Machine-learning estimates, not calculations

{"formula": "Cu₂ZnGeTe₄(001) (I-4) with a CdSnAs₂(100) (I-42d) overlayer", "xc": "ML-estimated r²SCAN+rVV10", "work of separation [J m-2]": 0.73}